Surrogate-model predictions

Calculations on Al on Zr's site next to Sb on Zr's site in monoclinic ZrO2 with estimated HSE06 (remark: shallow levels aren't counted) yield a transition level below conduction band (0/-2) of 1.52 eV.
With ML-estimated HSE06, we obtain for a nearest-neighbor pair of an extra, interstitial K atom and Ag replacing a Si atom in 4H-SiC (remark: shallow levels aren't counted) a +1/0 level, VBM-referenced of 0.43 eV.
Calculations on a complex of Ti at a site normally held by Ge and Te at a site normally held by O at nearest-neighbour separation in α-quartz GeO2 in P3121 with ML-predicted HSE06 yield a binding energy (positive if they attract) (Te_O(+3) + Ti_Ge(+1) → Te_O–Ti_Ge(+4)) of 1.43 eV.
Calculations on an extra Na atom between lattice sites paired with the K_i defect at nearest-neighbour distance in cubic GaAs with ML-HSE06 yield a binding energy of the +2 complex of -0.24 eV.
Calculations on a complex of substitutional Ge on the Si sublattice and Nb replacing a Si atom in beta-Si3N4 with ML-estimated HSE06 yield a binding energy of the pair in charge state -3 of -0.2 eV.
Calculations on the first-neighbour pair formed by C at a site normally held by Al and substitutional Be on the Al site in wurtzite AlN with surrogate HSE06 (remark: shallow levels aren't counted) yield a (+1/0) level measured from the valence band maximum of 1.04 eV.
Calculations on the C_Sn-Ca_Sn complex in rutile SnO2 with ML-estimated HSE06 yield a pair binding energy (C_Sn(+1) + Ca_Sn(0) → C_Sn–Ca_Sn(+1)) of 1.79 eV.
With ML-predicted r2SCAN, we obtain for the Fe interstitial in the +4 charge state in Ga2O3 (β-phase) a migration barrier of 0.87 eV.
With estimated r2SCAN, we obtain for Fe in interstitial configuration in the +3 charge state in Sc2O3 (bixbyite) a rate-limiting migration barrier of 1.51 eV.
With ML-predicted HSE06, we obtain for a Ni_i interstitial beside substitutional H on the C sublattice in diamond an association energy for H_C(-1) + Ni_i(0) → H_C–Ni_i(-1) of 2.69 eV.
Calculations on a complex of substitutional Br on the O site and N substituting for O at nearest-neighbour separation in monoclinic HfO2 in P21/c with surrogate HSE06 (remark: shallow levels aren't counted) yield a E(+3/+2) − E_VBM of 1.38 eV.
Calculations on the Sn-on-Ga substitution adjacent to one Te atom in place of a host P atom in 3C-GaP with ML-predicted HSE06 yield a binding energy (Fermi level at the conduction band's bottom) of -0.24 eV.
Calculations on the nearest-neighbour configuration of substitutional B on the Ga site and the Ni_Ga substitutional defect in CuAu-type InGaAs2 (an ordered alloy) with ML-predicted HSE06 yield a Fermi-level-dependent binding energy at the conduction band's bottom of -0.04 eV.
Calculations on diffusing Te interstitials with charge +1 in zinc-blende InP with estimated r2SCAN yield a hopping barrier for long-range diffusion of 1.01 eV.
Calculations on interstitial C next to interstitial F in alpha-quartz SiO2 in P3221 with estimated HSE06 yield a stabilization energy of the pair in C_i(+1) + F_i(0) → C_i–F_i(+1) of 3.83 eV.
With ML-HSE06, we obtain for the +2 state of the Pt interstitial in ZrSiO4 (zircon-type) a migration barrier of 1.11 eV.
With ML-HSE06, we obtain for interstitial Fe in the first coordination shell of a single As atom replacing O in bixbyite In2O3 in Ia-3 an equilibrium binding energy at the host's own trapped hole's level of -3.04 eV.
Calculations on Sc_i in the +3 charge state in MoS2 in P63/mmc (bulk 2H) with ML-predicted r2SCAN yield a migration barrier of 1.3 eV.
With ML-predicted HSE06, we obtain for a Cl_i interstitial paired with an O atom at an interstitial site in zinc-blende ZnSe in F-43m an energy gain upon Cl_i(0) + O_i(0) → Cl_i–O_i(0) of 0.47 eV.
With estimated HSE06, we obtain for C on O's site next to Sn on Al's site in sapphire (Al2O3) (remark: shallow levels aren't counted) a -1/-3 ionization level above the VBM of 7.14 eV.
With ML-HSE06, we obtain for the F_Te-P_Cd complex in zinc-blende CdTe a binding energy of the neutral pair of 1.35 eV.
With estimated HSE06, we obtain for a nearest-neighbor pair of an iron interstitial and silicon substituting for zirconium in HfZrO4 in Pc (an ordered alloy) a binding energy of the pair in charge state +4 of 1.34 eV.
Calculations on the Cu_Si-Si_Hf pair in HfSiO4 in I41/amd with surrogate HSE06 yield a defect-pair binding energy for Cu_Si(0) + Si_Hf(0) → Cu_Si–Si_Hf(0) of 1.27 eV.
Calculations on Cl replacing a N atom paired with a Mn interstitial in wurtzite GaN with surrogate HSE06 yield a binding energy when E_F lies at the conduction band's bottom of 0.4 eV.
With ML-estimated r2SCAN, we obtain for vacancy-assisted P on Ti sites (with V_Ti) in TiSi2 (C54) a kinetic barrier to long-range diffusion of 3.72 eV.
With surrogate HSE06, we obtain for the B_Sr-B_Ti pair in antiferrodistortive SrTiO3 (remark: shallow levels aren't counted) a +3/+2 thermodynamic level (from VBM) of 0.4 eV.
Calculations on interstitial Cr diffusion in ZnTe in F-43m (zinc-blende, charge +3) with ML-predicted r2SCAN yield a diffusion barrier of 1.11 eV.
Calculations on the 1NN complex of Mo occupying one W site with Hf on the W sublattice in bulk 2H-WS2 with ML-HSE06 (remark: shallow levels aren't counted) yield a E_C − ε(0/-1) of 1.34 eV.
With ML-HSE06, we obtain for La on the Ca sublattice directly beside substitutional C on the F site in fluorite CaF2 a binding energy of the complex formed via C_F(+5) + La_Ca(+1) → C_F–La_Ca(+6) of -1.92 eV.
With ML-HSE06, we obtain for Ga on As's site next to interstitial Cu in zinc-blende BAs (remark: shallow levels aren't counted) a transition level above valence band (0/-1) of 0.6 eV.
With ML-estimated HSE06, we obtain for a single Mg atom replacing Y and substitutional Hf on the Y site side by side in bixbyite Y2O3 a binding energy with pair and constituents neutral of 4.64 eV.
Calculations on the Cd_Ga substitutional defect paired with the Ga vacancy at nearest-neighbour distance in zinc-blende GaSb in F-43m with ML-estimated HSE06 yield a binding energy (Fermi level at mid-gap) of -0.06 eV.